- Ba2OTe(001) deposited on NbIr3(100): ML-r²SCAN+rVV10 (remark: this method failed a lab check) work of interfacial separation 1.54 J/m²
- hexagonal ZnS(10-10) [4H polytype] deposited on KNiF3(110): ML-r²SCAN+rVV10 (remark: this method failed a lab check) work of interfacial separation 0.70 J/m²